Estimates, from a fitted model

For each compound: ML-estimated maximum zone-centre phonon frequency [wavenumbers]; ML-estimated enthalpy of formation ΔH_f [eV per atom]; ML-estimated thermal conductivity [W/m·K]; ML-estimated rigidity modulus [gigapascals]
RbAu₀.₀₂Cu₀.₉₈C₂ 2000 0.21 3.9 13.2
Rb3Al2P6C3O24 1500 -2.46 1.7 28.9
Rb₈Ga₄FeSe₁₁ 280 -1.16 0.9 9.9
K₂NaLu₀.₉₉Ga₀.₀₁F₆ 510 -3.61 2.0 22.9
Eu₂.₈₅Sr₀.₁₅Al₂As₄ 330 -1.18 2.0 32.3
Pr₂Ni₂Cl 240 -0.93 6.9 21.5
cubic Cs₂SiH₆ [Fm3̄m, no. 225] 1900 -0.24 1.2 6.9
Sr₃Ca₂Ga₆Te₁₄ 250 -0.99 0.71 16.0